| compound | space group | theory | static dielectric constant ε_0 |
|---|---|---|---|
| strontium nickel fluoride SrNi2F6 | P-31m, trigonal | ML-r2SCAN+U and HSE06 | 5.71 |
| SrLaPO5 | R-3, rhombohedral | ML-DFT (r2SCAN) | 16.3 |
| HgLaTiO5 | P212121 | ML-r2SCAN and HSE06 | 17.7 |
| strontium platinum fluoride SrPtF6 | R-3, rhombohedral | ML-DFT (r2SCAN) | 5.11 |
| K2Be2SnF8 | R-3m | ML-DFT (r2SCAN) | 18.7 |
| Li5ScTa2SiO10 | Pnma, orthorhombic | ML-DFT (r2SCAN) | 18.8 |
| Hf2SeS3 | P-31m | ML-r2SCAN and r2SCAN+rVV10 | 28.3 |
| CaFeOSe | Cmc21, orthorhombic | ML-DFT (r2SCAN) | 11.0 |
| Ba9Te3Se5S | R-3 | ML-r2SCAN and r2SCAN+rVV10 | 12.0 |
| calcium lanthanum bismuth oxide CaLa2BiO6 | R3, rhombohedral | ML-hybrid DFT (HSE06) | 23.4 |
| Al8Fe3Cu2SeS15 | C2221, orthorhombic | ML-HSEsol | 7.6 |
| KCoP2O7 | P-1, triclinic | ML-r2SCAN+U and HSE06 | 8.3 |
| Ga3InN4 | Pm | ML-DFT (r2SCAN) | 10.8 |
| Mg2O(SO4) | P1, triclinic | ML-DFT (r2SCAN) | 5.51 |
| SrLaTiTaO4Sb2 | P21, monoclinic | ML-hybrid DFT (HSE06) | 26.2 |
| Ba2Ge3Si | R32 | ML-DFT (r2SCAN) | 27.3 |
| cadmium scandium niobium oxide Cd2ScNbO6 | P21/c, monoclinic | ML-r2SCANh | 55.1 |
| cadmium indium tin phosphide CdIn2SnP4 | Cm, monoclinic | ML-r2SCAN and r2SCAN+rVV10 | 13.4 |
| AgP3Se6 | C2, monoclinic | ML-r2SCAN and r2SCAN+rVV10 | 16.4 |
| Sc2Ta2NiBi2O12 | Pmma, orthorhombic | ML-r2SCAN+rVV10 and HSE06 | 44.2 |
| aluminium oxyfluoride | P41212, tetragonal | ML-hybrid DFT (HSE06) | 6.17 |
| magnesium strontium manganese oxide MgSr3Mn4O12 | P-6m2, hexagonal | ML-r2SCAN+U, with HSE06's ε∞ | 28.6 |
| DyO(NO3) | Aem2 | ML-r2SCANh | 7.6 |
| yttrium molybdate | P-421m, tetragonal | ML-DFT (r2SCAN) | 8.4 |
| Li2ZnSiTeSe3 | P1, triclinic | ML-r2SCANh | 7.7 |
| thallium indium phosphide TlIn26P27 | P1, triclinic | ML-DFT (r2SCAN) | 13.0 |
| La3AlS6 | Amm2 | ML-r2SCAN and r2SCAN+rVV10 | 13.6 |
| K7Rb8AgN16O48 | C2/c, monoclinic | ML-hybrid DFT (HSE06) | 5.92 |
| CaZnMn(AsO4)2(O2) | P-1, triclinic | ML-r2SCAN+U and HSE06 | 12.4 |
| Cu2Hf2O5 | P-4n2 | ML-r2SCAN and HSE06 | 18.3 |
| Sr2MgZn3C6N12 | F-43m, cubic | ML-r2SCANh | 7.8 |
| potassium sodium chromium fluoride K2NaCrF6 | R-3m, rhombohedral | ML-r2SCAN+U and HSE06 | 6.6 |